Learned estimates of DFT results for known or invented materials:

We ran ML-r2SCAN+rVV10 on C9H12ClCsN5O6 in P-1, no. 2 and found that its estimated band gap is 2.58 eV. When non-crystalline La/Al-doped SiO2 (12 cation % La and 3 cation % Al) is calculated with an ML model of a learned potential, the ρ_mass is 2.68 g/cm3. We ran ML-HSE06 on the cesium vacancy (V_Cs) in TaUCsO6 in Imma, no. 74 (remark: further charges may be stable) and found that its E(0/+) - E_VBM is 0.45 eV. We ran ML-r2SCAN on BaAgAlF6 in P-31c and found that its effective mass of electrons is 0.62 m0. We ran ML-r2SCAN+U on PdNd4O7 in P-1, no. 2 and found that its compression modulus is 136 GPa. When Nb2Ba20Ge4Te9N16 in Pc, no. 7 is calculated with ML-r2SCAN+rVV10, the effective mass of holes is 2.21 m0. When cubic titanium nitride (100)/rhombohedral RbErS2(0001) is calculated with ML-r2SCAN+rVV10 with HSE06 band edges (remark: this method failed a lab check; 4f levels left out), the Schottky barrier to the conduction band is 2.87 eV. When NiSi4 in P4/mmm, no. 123 is calculated with ML-r2SCAN, the compression modulus is 131 GPa.